Estimates for ideal, clean interfaces

## film of Nb3B2(110) on Y5Ge3(10-10)
ML-estimated r²SCAN+rVV10 results
work per unit area to separate the interface into two free surfaces: 3.91 J m-2

## film of HoTl(110) on ZnSnF6(01-12)
ML-estimated r²SCAN+rVV10 results
remark: this method failed a lab check: work of separation
work per unit area to separate the interface into two free surfaces: 2.77 J m-2

## film of hexagonal GaN(10-10) on RhF3(01-12)
ML-estimated r²SCAN+rVV10 results
work per unit area to separate the interface into two free surfaces: 1.68 J m-2

## film of Cu2GeTe3(121) on Pt3Si(110)
ML-estimated r²SCAN+rVV10 results
work per unit area to separate the interface into two free surfaces: 1.85 J m-2

## Pm-3n Nb3Sn(110) on Pm-3m PrMg(100)
ML-estimated r²SCAN+rVV10 results
work per unit area to separate the interface into two free surfaces: 2.83 J m-2

## film of RbSmS2(10-11) on YSF(10-10)
ML-estimated r²SCAN+rVV10 results
work per unit area to separate the interface into two free surfaces: 0.6 J m-2

## film of NbTe4(110) on ZrTe3(10-1)
ML-estimated r²SCAN+rVV10 results
work per unit area to separate the interface into two free surfaces: 0.29 J m-2

## K(110)/NaTaO3(120)
ML-estimated r²SCAN+rVV10 results
remark: this method failed a lab check: a work of adhesion's change between two substrates
reversible work per unit area to separate the interface into two free surfaces: 0.78 J m-2